Machine-learning estimates, not calculations

Formula & Theory & Remark & Result \\
\hline
hexagonal Hf(10-11)/trigonal Tm$_2$O$_2$S(01-11) interface & ML-r2SCAN+rVV10 & this method failed a lab check: work of separation & work of separation (WoS) 2.6 J m-2 \\
cubic LuPd(110)/monoclinic NbAs$_2$(001) interface & ML-r2SCAN+rVV10 & - & work of separation (WoS) 3.28 J m-2 \\
tetragonal MnF$_2$(100)/tetragonal RbAgO(110) interface & ML-r2SCAN+rVV10 & - & work of separation (WoS) 0.49 J m-2 \\
tetragonal Pd$_4$Se(001)/cubic Sr$_3$SnO(110) interface & ML-r2SCAN+rVV10 & - & work of separation (WoS) 2.28 J m-2 \\
Nb(110) on Re-ended ReB2(0001) (rhenium diboride structure) & ML-r2SCAN+rVV10 & this method has passed no lab check, and failed one on pairs that react & interfacial cleavage energy 5.42 J m-2 \\
rhombohedral Sb$_2$Te$_2$Se(0001)/tetragonal BiOF(001) interface & ML-r2SCAN+rVV10 & - & work of separation (WoS) 0.29 J m-2 \\
orthorhombic K$_2$PtS$_2$(011)/orthorhombic Cu$_2$ZnSiS$_4$(010) interface & ML-r2SCAN+rVV10 & - & work of separation (WoS) 0.46 J m-2 \\
face-centered cubic Rh(111)/cubic SrSe(100) interface & ML-r2SCAN+rVV10 & this method failed a lab check: work of separation & work of separation (WoS) 1.42 J m-2 \\
cubic TaC(100)/α-Ti$_3$SiC$_2$(10-12) interface & ML-r2SCAN+rVV10 & - & work of separation (WoS) 3.09 J m-2 \\
trirutile-type Bi$_2$MgO$_6$(110)/cubic GaP(110) interface & ML-r2SCAN+rVV10 & - & work of separation (WoS) 2.15 J m-2 \\
cubic HfPdSn(110)/orthorhombic CaBr$_2$(110) interface & ML-r2SCAN+rVV10 & - & work of separation (WoS) 0.67 J m-2 \\
trigonal SnSe$_2$(0001)/cubic BAs(111)B interface & ML-r2SCAN+rVV10 & - & work of separation (WoS) 0.97 J m-2 \\
ilmenite-type CaSnO$_3$(01-12)/hexagonal K$_3$Bi(10-10) interface & ML-r2SCAN+rVV10 & - & work of separation (WoS) 0.6 J m-2 \\
rhombohedral Bi$_2$Te$_3$(0001)/rhombohedral YOF(01-12) interface & ML-r2SCAN+rVV10 & - & work of separation (WoS) 0.27 J m-2 \\
cubic YPd$_3$(111)/palmierite-type Ba$_3$V$_2$O$_8$(0001) interface & ML-r2SCAN+rVV10 & this method failed a lab check: work of separation & work of separation (WoS) 1.2 J m-2 \\
Pd(111) on a MoB$_2$(01−12) substrate & ML-r2SCAN+rVV10 & this method has passed no lab check, and failed one on pairs that react & interfacial cleavage energy 3.95 J m-2 \\
tetragonal PaAs$_2$(001)/D03-ordered Fe$_3$Al(100) interface & ML-r2SCAN+rVV10 & - & work of separation (WoS) 3.76 J m-2 \\
Sr(111) on SnO2(110) (rutile structure) & ML-r2SCAN+rVV10 & this method failed a lab check: a work of adhesion's change between two substrates & interfacial cleavage energy 2.54 J m-2 \\
Pd(111) on a Si$_2$N$_2$O(010) substrate & ML-r2SCAN+rVV10 & this method failed its lab check & interfacial cleavage energy 2.13 J m-2 \\
Fe2P-type Pd$_2$Si(0001)/cubic SrTl(111) interface & ML-r2SCAN+rVV10 & - & work of separation (WoS) 2.06 J m-2 \\
orthorhombic ZrTe$_5$(010)/hexagonal Ta$_2$GaC(0001) interface & ML-r2SCAN+rVV10 & - & work of separation (WoS) 1.94 J m-2 \\
hexagonal Mg(0001)/cubic RhSi(111) interface & ML-r2SCAN+rVV10 & - & work of separation (WoS) 2.78 J m-2 \\
tetragonal ZrAl$_3$(001)/TaN(11-20) (P-62m) interface & ML-r2SCAN+rVV10 & - & work of separation (WoS) 2.9 J m-2 \\
P6/mmm LaGa2(10-11) on P6/mmm TaB2(0001) & ML-r2SCAN+rVV10 & - & work of separation (WoS) 3.11 J m-2 \\
Pd(111) on a MoC(10−11) substrate & ML-r2SCAN+rVV10 & this method has passed no lab check, and failed one on pairs that react & interfacial cleavage energy 4.09 J m-2 \\
Pa-3 CuS2(100) on Cmcm YGe3(010) & ML-r2SCAN+rVV10 & - & work of separation (WoS) 2.44 J m-2 \\
Al$_3$Sc(111) on a W$_5$Si$_3$(101) substrate & ML-r2SCAN+rVV10 & this method has passed no lab check, and failed one on pairs that react & interfacial cleavage energy 3.36 J m-2 \\
cubic LaSe(100)/cubic ZnSe(110) interface & ML-r2SCAN+rVV10 & this method failed a lab check: work of separation & work of separation (WoS) 0.69 J m-2 \\
orthorhombic perovskite BaTiO$_3$(100)/orthorhombic Cs$_2$Se$_3$(010) interface & ML-r2SCAN+rVV10 & - & work of separation (WoS) 0.63 J m-2 \\
full-Heusler Co$_2$MnAl(100)/orthorhombic Au$_2$O$_3$(110) interface & ML-r2SCAN+rVV10 & this method failed a lab check: work of separation & work of separation (WoS) 5.06 J m-2 \\
CuAu-I-type MnPt(001)/cubic HfN(100) interface & ML-r2SCAN+rVV10 & - & work of separation (WoS) 2.66 J m-2 \\
orthorhombic Cu$_2$SnTe$_3$(010)/orthorhombic LaLuO$_3$(001) interface & ML-r2SCAN+rVV10 & this method failed a lab check: work of separation & work of separation (WoS) 1.04 J m-2 \\